Output of a DFT surrogate (not first-principles results)

1. stack with a mixed oxide of germanium (75%) and praseodymium (25%) between amorphous SiO2 and amorphous HfO2: ML-r2SCAN (remark: a learned potential made the glass; this method failed a lab check; the HfO2 is largely crystalline) change in threshold voltage -0.215 V
2. Sr3Y4Zr2Si18 (P4/mmm): ML-r2SCAN shear elastic modulus 53 GPa
3. Si2CN4(100)/cubic La2O3(110) interface: ML-r²SCAN+rVV10 with HSE06 band edges valence-band offset (Si2CN4 minus La2O3) 0.03 eV
4. Chevrel-phase Mo6TlSe8(0001) slab: ML-r2SCAN electron work function 4.73 eV
5. ThCe3Na8Se3S9 (Pmm2, #25): ML-HSE06 with spin-orbit coupling where it matters, averaged at 300 K, over all directions average hole effective mass (HSE06) 1.58 m0
6. Mo3Fe5Lu3Rb3O21 (Pnma, #62): ML-r²SCAN+U effective mass of a hole (m*h) 12.8 m0
7. pyrochlore Pt2Tl2O7: ML-HSE06 estimated energy gap 1.90 eV
8. Rh2Fe2Ca(100) slab (Pnma, #62): ML-r2SCAN electron work function 3.11 eV
9. ZrSc3N2 (Amm2): ML-PBEsol E_f -1.38 eV/atom
10. Ta3TbC2As2 (R-3m, #166): ML-PBEsol K0 201 GPa
11. Cc BiScO3(010) on P212121 Ag2GeO3(011): ML-r²SCAN+rVV10 with HSE06 band edges valence-band offset (BiScO3 minus Ag2GeO3) -0.71 eV
12. GaRh2As (P21/c, #14): ML-r2SCAN E_f -0.58 eV/atom
13. indium (In) (I4/mmm, #139), dilute solid solution of tin: ML-r2SCAN enthalpy of solution from the pure element 0.41 eV
14. InP(110)/BaO(100) interface: ML-r²SCAN+rVV10 with HSE06 band edges valence-band offset (InP minus BaO) 1.01 eV
15. fcc cobalt, dilute solid solution of palladium: ML-r2SCAN enthalpy of solution from the pure element 0.49 eV
16. bcc W(110) on SeO2(100): ML-r²SCAN+rVV10 with HSE06 band edges (remark: this method failed a lab check) ΦBn 2.39 eV
17. PbSnIn2O6 (R-3, #148): ML-r2SCAN (remark: without LO-TO splitting) maximum zone-center phonon frequency (no LO-TO splitting) 612 cm⁻¹
18. CdSe2O5(100) slab (Pbcn, #60): ML-r²SCAN+rVV10 surface energy γ 0.45 J m-2
19. BaS3(101)/LaCuOSe(102) interface: ML-r²SCAN+rVV10 with HSE06 band edges valence-band offset (BaS3 minus LaCuOSe) -0.98 eV
20. interface between In(101) and GeO2(100) (rutile structure): ML-r²SCAN+rVV10 (remark: this method failed a lab check) separation work 0.50 J m-2
21. PtZnLa2O6 (P21/c, #14), F_O defect: ML-DD-RSH-CAM (remark: further charges may be stable) (0/+) level relative to the valence band maximum 2.56 eV
22. amorphous Sn48In25Mg21Cu6 oxide: ML-r²SCAN+rVV10 (remark: a learned potential made the glass) Young's modulus 121 GPa
23. In3Mg2Sc(10-1) slab (P-1, #2): ML-r2SCAN surface energy γ 0.75 J m-2
24. Ga2Ba2O5 (Ima2, #46): ML-r2SCAN static relative permittivity 16.2
25. W(110) on WO3(010) (monoclinic tungsten trioxide structure): ML-r²SCAN+rVV10 with HSE06 band edges ΦBn -0.15 eV
26. SnGa6In (Amm2, #38): ML-r2SCAN E_f 0.14 eV/atom
27. B3SnSe2(112) slab (I4/mmm, #139): ML-r²SCAN+rVV10 electron work function 4.74 eV
28. Ga3Ni4Mg (Im-3m, #229): ML-r2SCAN bulk resistivity at room temperature 10.8 μΩ·cm
29. interface between Ca(111) and In2O3(110) (bixbyite structure): ML-r²SCAN+rVV10 with HSE06 band edges ΦBn -0.60 eV
30. A15 chromium, dilute solid solution of germanium: ML-r2SCAN enthalpy of solution from the pure element 0.07 eV
31. Sr2BN2F (Pm), (021) surface, from the bulk band edges: ML-HSE06 IP 3.71 eV
32. P(010) on a PbSe(110) substrate: ML-r²SCAN+rVV10 (remark: this method failed a lab check) ideal work of separation (W_sep) 0.36 J m-2